Surrogate-model predictions

With surrogate HSE06, we obtain for S on O's site next to Y on Zr's site in monoclinic ZrO2 (space group P21/c) (remark: shallow levels aren't counted) a (5+/3+) transition level below the conduction band of 4.03 eV. Calculations on the (F$_{Si}$ + O$_{i}$) complex in 4H-SiC with ML-HSE06 (remark: shallow levels aren't counted) yield a (0/1−) acceptor level below the conduction band of 0.89 eV. Calculations on F on O's site next to Sb on Ga's site in β-Ga2O3 (space group C2/m) with surrogate HSE06 (remark: shallow levels aren't counted) yield a (3+/1+) transition level below the conduction band of 1.54 eV. With ML-HSE06, we obtain for Ca on Hf's site next to Zr on Hf's site in HfO2 (space group Pca21) (remark: shallow levels aren't counted) a (1+/0) donor level below the conduction band of 5.59 eV. Calculations on B on Si's site next to Si on O's site in alpha-quartz SiO2 (space group P3221) with surrogate HSE06 (remark: shallow levels aren't counted) yield a (1+/0) donor level below the conduction band of 3.53 eV.